Surrogate-model predictions

crystal, functional, remark, ideal work of separation [J m⁻²]
P-62m CaAgAs(10-10) covered by P63/mmc Tc(10-11), ML-r2SCAN+rVV10, this method failed a lab check: work of separation, 2.77
P63/mmc SrIn2P2(0001) covered by P42/mnm MoO2(100), ML-r2SCAN+rVV10, this method failed a lab check: work of separation, 1.42
Pm-3m ErMg(110) covered by Fm-3m ThN(100), ML-r2SCAN+rVV10, -, 2.01
Pmmm KAuO2(010) covered by R3m KBrO3(11-20), ML-r2SCAN+rVV10, -, 0.34
Cc Cu2SiSe3(010) covered by P4/mbm Nb3B2(100), ML-r2SCAN+rVV10, this method failed a lab check: work of separation, 2.61
P63mc BeO(10-10) covered by P-421c Pd4S(100), ML-r2SCAN+rVV10, this method failed a lab check: work of separation, 0.99
I4/mmm Ba2HfS4(001) covered by Pm-3n Mo3Ge(100), ML-r2SCAN+rVV10, this method failed a lab check: work of separation, 1.62
P-3m1 Sc2C(0001) covered by P6/mmm ThIr5(0001), ML-r2SCAN+rVV10, -, 4.65
R-3m PtCoO2(01-12) covered by Pmmn RuB2(001), ML-r2SCAN+rVV10, -, 2.53
I4/m Zr5Te4(110) covered by Aem2 Ta3S2(010), ML-r2SCAN+rVV10, -, 0.8
Fm-3m TbAs(100) covered by R32 Ni3S2(01-12), ML-r2SCAN+rVV10, -, 1.83
Im-3m Ir3Ge7(100) on I41/amd WB(001), ML-r2SCAN+rVV10, -, 2.52
Pnma Ca2Si(001) covered by I4/mmm Y2BiO2(001), ML-r2SCAN+rVV10, this method failed a lab check: work of separation, 1.41
I41/a CaWO4(101) covered by R-3m LaCuO2(01-12), ML-r2SCAN+rVV10, -, 0.96
Fm-3m ThGe(100) covered by P42/mnm MoO2(001), ML-r2SCAN+rVV10, -, 1.82
Pm-3m TiRu(110) covered by Pm-3m HoTl(110), ML-r2SCAN+rVV10, -, 3.14